Task: estimate the ML model of a learned potential result for non-crystalline gallium scandium oxide (Sc/(Ga+Sc) = 0.23).
Answer: density (d) 4.20 g/cm³

Q: What does ML-r²SCAN give for the BiTi$_{11}$U$_{24}$ (01$\bar{1}$2) surface in R$\bar{3}$m, no. 166?
A: The vacuum work function is 3.61 eV.

Task: estimate the ML-r2SCAN+U, with HSE06's ε∞ result for CuO$_{7}$W$_{2}$ in P2/c, no. 13.
Answer: ε(0) 16.1

Task: estimate the ML-HSE result for YMnInSe$_{3}$ in Pnma.
Answer: predicted electronic band gap 1.84 eV

Q: What does ML-r2SCAN+rVV10 give for non-crystalline HfScTaO$_{x}$ (Hf:Sc:Ta = 92:5:3) (remark: a learned potential made the glass)?
A: The mass per unit volume is 9.28 g/cm³.

Q: What does ML-r²SCAN give for the Ag$_{2}$S$_{5}$Sr (103) surface in Immm, no. 71?
A: The vacuum work function is 4.70 eV.

Task: estimate the ML-r2SCAN+rVV10 with HSE06 band edges result for P63/mmc WSe2(0001) on R-3c PrAlO3(10-14), fit 2 (remark: 4f levels left out).
Answer: valence band lineup (WSe$_{2}$ measured from PrAlO$_{3}$) 2.57 eV

Q: What does ML-r²SCAN give for the AuPdY (112) surface in I4mm, no. 107?
A: The E$_{surf}$ is 1.11 J/m^2.

Task: estimate the ML-RPBE result for the (0001) surface of CaAl2Sn2 in P-3m1.
Answer: RPBE adsorption energy of OH -0.98 eV

Q: What does ML-r²SCAN give for Cd$_{4}$Li$_{3}$Na$_{9}$O$_{12}$Pb$_{2}$ in R3m, no. 160?
A: The electronic part of the relative permittivity at the r²SCAN level is 4.03.

Task: estimate the ML-r²SCAN result for the Ba$_{18}$Hf$_{8}$NiO$_{36}$ (103) surface in I4/mmm, no. 139.
Answer: valence band maximum below the vacuum level 3.49 eV

Q: What does ML-r2SCAN+rVV10 give for non-crystalline HfTaGeO$_{x}$ (Hf:Ta:Ge = 82:10:8) (remark: a learned potential made the glass)?
A: The Young's modulus of elasticity is 139 GPa.

Task: estimate the ML-GGA-PBEsol result for Er$_{2}$F$_{2}$P in P$\bar{3}$m1, no. 164.
Answer: bulk modulus 106 GPa

Task: estimate the ML-r2SCAN+rVV10 result for Ca2YbSbBr3 in P4/mmm.
Answer: electron effective mass 0.46 mₑ

Q: What does ML-r2SCAN+U give for Cu$_{6}$Ni$_{2}$O$_{9}$Sr in I4mm, no. 107?
A: The predicted electronic band gap is 0.82 eV.

Q: What does ML-r²SCAN give for MnTe$_{4}$V$_{2}$ in C2/m, no. 12?
A: The predicted electronic band gap is 0.00 eV.

Q: What does ML-r²SCAN give for Al$_{7}$Nb$_{3}$Pd$_{16}$Ti$_{3}$ in P4/mmm, no. 123?
A: The modulus of rigidity is 64 GPa.

Q: What does ML-r²SCAN give for the B impurity in Ni at T = 550 K?
A: The Gibbs free energy of grain boundary segregation is -1.63 eV.

Q: What does ML-r2SCAN+rVV10 give for Ag$_{3}$O$_{4}$Ta in P2$_{1}$/c, no. 14 (remark: without LO-TO splitting)?
A: The top zone-centre optical mode is 788 cm-1.

Task: estimate the ML-r2SCAN+rVV10 result for ML WS$_{2}$ on a WSi$_{2}$(110) electrode.
Answer: unrelaxed work of adhesion 0.69 J/m^2

Task: estimate the ML-r2SCAN+rVV10 with HSE06 band edges result for the Pd$_{7}$Se$_{4}$(110) (P2$_{1}$2$_{1}$2)/ZnSe$_{2}$(100) (Pa$\bar{3}$) interface (remark: this method failed a lab check).
Answer: electron Schottky barrier 1.30 eV

Q: What does ML-r²SCAN give for La5Al3O12 in P1?
A: The modulus of rigidity is 56 GPa.

Q: What does ML-r2SCAN with HSE06 band edges give for a N monovacancy (V$_{N}$) in Ba$_{3}$N$_{2}$O$_{12}$Si$_{6}$ in P$\bar{3}$, no. 147 (at the chemical potential limit most favorable to the defect) (remark: further charges may be stable)?
A: The formation energy with the Fermi level at midgap is 2.00 eV.

Q: What does ML-r²SCAN give for LaRh$_{3}$ in Pm$\bar{3}$m, no. 221?
A: The modulus of rigidity is 59 GPa.